A machine-learned model estimated all of the following values to approximate the stated functional; they are not calculations or measurements. Some random noise has been added.

In the ML-estimated HSE description of interstitial Fe next to interstitial S in 2H-WSe2 (P63/mmc), the binding energy of the complex (positive = bound) for neutral defects is about 1.3 eV.
For the Te monovacancy and gallium on the Te sublattice side by side in MoTe2 monolayer (remark: all defects neutral), the ML-estimated HSE pair binding energy is 0.8 eV.
Within the ML-estimated HSE approximation, the pair binding energy (neutral defects, > 0 is attractive) for substitutional As on the In site adjacent to substitutional S on the O site in cubic In2O3 takes the value -0.1 eV.
The ML-estimated HSE result for the E_bind (positive = bound) for neutral defects of Zn_i–P_W in 2H-tungsten(IV) selenide (No. 194) is 2.1 eV.
For the pair binding strength (energy by which the neutral pair lies below its separate neutral constituents) of a vacant Mo site in MoSe2 monolayer after capturing an extra oxygen atom on the monolayer, ML-estimated HSE yields 1.4 eV.
In the ML-estimated HSE description of the V$_{Ce}$–Be$_{Ce}$ complex in fluorite ceria, the association energy for neutral pair from neutral constituents (> 0 is attractive) is about -0.12 eV.
If ML-estimated HSE is used for a pair made of interstitial iron and vanadium on the aluminum site in rhombohedral perovskite lanthanum aluminate, the resulting binding energy (positive if they attract) (between neutral defects) is 1.1 eV.
Applied to the (Br_O + Nb_In) complex in monoclinic ZnGaInO4 (P2/m, an ordered alloy), ML-estimated HSE gives the binding energy (positive if they attract) (between neutral defects) as -0.91 eV.
We report the ML-estimated HSE binding energy (positive if they attract) (between neutral defects) for an Au–Pd defect pair (Au_i–Pd_i) in AlAs (aluminum arsenide) as 1.5 eV.
For the E_b (> 0 is attractive) for neutral pair from neutral constituents of Pt on Zr's site next to interstitial F in HfZrO4 (Pc, an ordered alloy), ML-estimated HSE yields 1.2 eV.
The entry for the platinum–platinum complex (Pt_Zn–Ptᵢ) in zinc blende ZnS records the ML-estimated HSE binding energy (positive if they attract) (between neutral defects) as 1.7 eV.
For one gold atom adsorbed on the sheet immediately neighbouring the S_Mo substitutional defect in MoTe2 monolayer, the ML-estimated HSE neutral-pair binding energy (positive when the pair is more stable than its separate neutral parts) is about 1.7 eV.
[ML-estimated HSE] The E$_{bind}$ (positive = bound) for neutral pair from neutral constituents for P on the O site paired with a N interstitial (P$_{\mathrm{O}}$–N$_{\mathrm{i}}$) in monoclinic gallium sesquioxide is 2.30 eV.
If ML-estimated HSE is used for the Ag-As pair (Ag_i–As_N) in aluminum nitride, the resulting binding energy for neutral pair from neutral constituents (positive if bound) is 0.6 eV.
For a system consisting of the (La_Ce + B_i) complex in ceria (CeO2), the ML-estimated HSE binding energy E_b (energy cost of separating the pair) for neutral defects is about 1.3 eV.
Within the ML-estimated HSE approximation, the Eb for neutral pair from neutral constituents (isolated defects minus complex) for a Te atom occupying an As lattice site next to a Ni atom occupying a Ga lattice site in CuAu-I ordered GaInAs2 (#115, an ordered alloy) takes the value 0.6 eV.
Estimated pair binding energy for neutral defects (> 0 is attractive) for the N_O-Ta_i associate in bixbyite In2O3 (ML-estimated HSE): 3.7 eV.
In ML-estimated HSE, the Eb (isolated defects minus complex) for neutral defects associated with Pt on Al's site next to interstitial Ta in wurtzite AlN (P63mc) is 5.2 eV.
